# Estimates from a network trained on simulations for materials that may not exist (not calculations)

Sn3Ba2O8 (space group P6_3mc, #186) by ML-r²SCAN+rVV10 => predicted bandgap energy 2.60 eV
Ru3WSi2 (0001) (space group P-3m1, #164) by ML-r2SCAN => surface energy σ 2.07 J/m^2
CoBe6Sc3C6 (space group Cmc2_1, #36) by ML-r²SCAN+rVV10 => predicted bandgap energy 0.00 eV
PtMgIn2O6 (112) (space group P2_1/c, #14) by ML-r2SCAN => ionization potential 6.04 eV